Estimates, from a fitted model

# ML-estimated band gap [eV]; ML-estimated melting point [K]; ML-estimated Young modulus [GPa]; ML-estimated optical dielectric constant
KRb(AsSe4)2, 1.9 676 21.0 5.9
TiTlAg3Se4, 1.5 959 28.3 7.2
monoclinic ZnAgAsS3 (C2/c), 2.1 896 48.0 6.9
Al2Zn3CdAg2S8, 3.0 1430 68 5.1
GeSeS, 2.6 909 29.6 5.6
tetragonal YbCdPSe (P4/nmm), 1.5 1531 77 9
LuAgSnO4, 2.9 1609 120 4.1
Si0.02Pb0.98Se, 0.25 1307 66 23
Li2Hg2S3, 2.5 949 37.9 5.6
In0.99Ga0.01Sb, 0.20 804 55 15
Pb0.85Bi0.15Te0.55Se0.35S0.1, 0.19 1046 56 25
Ca3.13Dy0.87As3, 1.1 1927 82 9
Cs2Zr0.3Hf0.7Cl6 (Fm-3m), 5.1 1064 18.6 2.8
Ga0.95In0.05N, 3.1 2139 267 5.1
DyNb0.75Ta0.25O4, 4.7 2113 179 4.6
BiSCl0.43I0.57, 1.7 820 33.6 9
Zn0.93Ga0.07O, 3.3 1978 119 3.7
LaMnIn3Se7, 1.4 1236 52 8
PrAl3H12, 3.9 722 61 4.2
La4InBiS9, 1.8 1577 73 7.3
KSbPt3Se5, 1.3 1102 35.9 10
Ge3Bi2.97N0.03O10.5, 3.4 1198 86 4.4
AgIn0.7Ga0.3Se2, 1.4 1131 41.2 7.2
RbHfAsS5, 2.2 1078 35.2 5.1
K3Ga3Si7S20, 3.7 1082 40.0 4.5
Ca0.02Mn0.98PO3, 5.4 1338 101 2.9
Mn0.4Ba0.6SiO3, 4.6 1563 99 2.8
GeS0.85Se0.15, 1.5 860 53 12
PrSe2PO8, 5.2 1084 78 3.5
HfSrAg2Se4, 1.5 1269 39.9 7.2
In0.9Ga0.1As, 0.48 1143 73 12
Rb3TlBi4S8, 1.2 1033 43.8 8